# Neural-network predictions for known or invented materials (not simulated directly)

ML-r²SCAN with HSE06's shift run on melt-quenched amorphous Ga21Ge18S14Sb47 (remark: a learned potential made the glass; this method failed a lab check) finished: estimated optical band gap (Tauc) = 0.3 eV
ML-hybrid DFT (HSE06) run on Mn5RhSe2Te8 [Pmmm, No. 47] finished: estimated energy band gap = 0.0 eV
ML-r²SCAN with HSE06's shift run on melt-quenched amorphous As7Pb17S76 (remark: a learned potential made the glass; this method failed a lab check) finished: estimated optical band gap (Tauc) = 1.6 eV
ML-HSE06 on a learned potential's paths run on LaScO3 [P63/mmc], La migration by the vacancy mechanism, charge: 3, path: the easiest finished: Em = 3.1 eV
ML-r²SCAN+U and HSE06 run on Cd3Fe2O6 [I4/mmm] finished: static dielectric constant = 21
an ML model of a dielectric-dependent hybrid with spin–orbit coupling run on junction between β-(AlxGa1−x)2O3 (x = 0.125) and β-AlxIn1−xGaO3 (x = 0.5) (substrate: β-Al1.5Ga0.5O3(010)) (remark: this method failed a lab check) finished: CBO (β-Al0.5In0.5GaO3 − β-Al0.25Ga1.75O3) = -0.5 eV
ML-r²SCAN+rVV10 run on ML PtS2/ZrN (100) finished: work of separation without relaxation = 2.1 J m-2
ML-r²SCAN+rVV10 with HSE06 band edges run on ML MoSe2/Cu (110) (remark: this method failed a lab check) finished: Schottky barrier to the conduction band = 0.6 eV
ML-r²SCAN+rVV10 run on FeGa2Se4 homobilayer (remark: this method failed a lab check) finished: separation work = 0.26 J m-2
ML-r²SCAN+rVV10 with HSE06 band edges run on Zn(0001) on K-ended KMgF3(001) (cubic perovskite structure) finished: Schottky barrier to the conduction band = 4.9 eV
ML-r²SCAN with HSE06 band edges run on FeSe2 [Pnnm, No. 58], oxygen-for-selenium substitution (OSe) (remark: further charges may be stable) finished: acceptor ionization energy (−/0) = 1.0 eV
ML-r²SCAN+rVV10 with HSE06 band edges run on F-43m ZnS(110) on Fm-3m SrS(100) finished: VBO (ZnS − SrS) = -0.1 eV
ML-DFT (r2SCAN) run on sillenite-type Bi12O20Ti finished: electronic dielectric constant = 5.7
ML-r²SCAN+rVV10 run on tetragonal ZnF2 (100)/rhombohedral GeSb2Te4 (0001) (remark: this method failed a lab check) finished: interface separation energy = 0.2 J m-2
ML-r²SCAN+rVV10 with HSE06 band edges run on Rh (001)/diamond-structured C (110) interface finished: Schottky barrier to the conduction band = 4.1 eV
ML-DFT (r2SCAN) run on InLuN2(10-11) [R-3m, No. 166], from the bulk band edges finished: E_vac − E_VBM = 4.0 eV
ML-DFT (r2SCAN) run on Al4Ge2PtY [P4/m, No. 83] finished: free-carrier plasma frequency = 3.6 eV
ML-DFT (r2SCAN) run on Lu15O16ScSe8 [Cm, No. 8], at T = 300 K finished: isotope-pure lattice thermal conductivity (LTC) = 5 W/m-K
ML-r²SCAN with HSE06 band edges run on Y2O3 [Ia-3], Hf on Y's site, in the growth that favours it most (remark: further charges may be stable) finished: midgap formation energy = -1.6 eV
ML-DFT (r2SCAN) run on TlSnAs2 [R-3m] finished: free-carrier plasma frequency = 6.9 eV
ML-r²SCAN+rVV10 run on Ag2BInS2Se2 [I-4, No. 82] finished: conduction-band effective mass = 0.18 m0
ML-DD-RSH-CAM run on CdH4K2 [I4/mmm, No. 139], cadmium antisite on the potassium site (CdK) (remark: further charges may be stable) finished: charge-state transition level (0/+) referenced to the VBM = 3.6 eV
ML-DFT (r2SCAN) run on Cs2GeTe3(100) [C2/m, No. 12] finished: γ_surf = 0.1 J m-2
ML-r²SCAN+rVV10 run on Bi3Te [Pmm2] finished: ΔEf = 0.0 eV per atom
ML-vdW-DF3-opt2 run on AlS [R-3m, No. 166] finished: estimated energy band gap = 1.2 eV
ML-DFT (r2SCAN) run on Ra4EuScSb2O12 [P21], temperature: 300 finished: Tr(κL)/3 of the isotopically pure material at room temperature (BTE, r2SCAN functional) = 2.2 W/m-K
ML-r²SCAN+U and HSE06 run on Ba2CaCrF17La2Ra [C2, No. 5] finished: static dielectric constant = 10
ML-DFT (r2SCAN) run on BiCa2H2Mn2Sb(102) [P4mm, No. 99] finished: γ_surf = 0.6 J m-2
ML-DFT (r2SCAN) run on Ti4Pd5Zn [P4/mmm] finished: K0 = 161 GPa
ML-DFT (r2SCAN) run on S40Ti39 [Cm, No. 8] finished: estimated energy band gap = 0.0 eV
ML-r²SCAN+rVV10 with HSE06 band edges run on monolayer Bi2Se3 on TiSe2 (remark: this method failed a lab check) finished: Schottky barrier to the conduction band = 0.0 eV
ML-hybrid DFT (HSE06) run on CrHf3S6 [R-3] finished: estimated energy band gap = 0.0 eV